{"compound": "Cs2Zn3SnP4 (001) surface", "space_group": "Ibam", "method": "ML-r2SCAN", "ionization potential (IP) [eV]": 1.52}